junction between Ga0.375In0.625As and CdSe0.875S0.125 (substrate: ZnTe(001)) | ML-HSE06+SOC (remark: this method failed a lab check) | CBM of CdS0.125Se0.875 relative to In0.625Ga0.375As 0.24 eV
junction between Ga0.375In0.625As and In0.3125Al0.25Ga0.4375As0.75Sb0.25 (substrate: InP(110)) | ML-HSE06+SOC (remark: this method failed a lab check) | VBM of In0.625Ga0.375As relative to In0.3125Al0.25Ga0.4375As0.75Sb0.25 -0.11 eV
I-42d AgGaS2(101) on a P21/m ZrSe3(001) substrate | ML-r2SCAN+rVV10 with HSE06 band edges | VBM of AgGaS2 relative to ZrSe3 -0.08 eV
Fm-3m Li3Sb(100) on a Fm-3m SnTe(100) substrate | ML-r2SCAN+rVV10 with HSE06 band edges | VBM of Li3Sb relative to SnTe 0.18 eV
junction between NaTaO3 and NaSb0.5Ta0.5O3 (substrate: KTaO3(001)) | an ML model of a dielectric-dependent hybrid+SOC (remark: this method failed a lab check) | CBM of NaTa0.5Sb0.5O3 relative to NaTaO3 0.37 eV
LaScO3/Sr0.5Pb0.5TiO3 on YInO3(001) | an ML model of a dielectric-dependent hybrid+SOC (remark: this method failed a lab check) | CBM of Sr0.5Pb0.5TiO3 relative to LaScO3 -2.62 eV
a-Ge–Si–Te–S (37 at.% Ge, 8 at.% Si, 29 at.% Te and 26 at.% S) | an ML model of a learned potential | density ρ 4.19 g/cm3
Sr2GaSb2 (No. 12) | ML-r²SCAN | enthalpy of formation -0.91 eV per atom
(111)-oriented Ti15TcO32 surface (No. 8) | ML-r²SCAN | surface energy σ 0.92 J m-2
c-BN(001)/V3Ir interface | ML-r²SCAN | interfacial energy γ 3.70 J m-2
a-ZrO2 covered by W, with 4.5 interfacial O atoms per nm² | ML-r²SCAN (remark: a learned potential made the glass) | work of adhesion Wad for rigid separation 3.51 J m-2
FrCdCl3 (No. 221) | ML-r2SCAN+rVV10 and PBEsol+U | high-frequency relative permittivity 3.64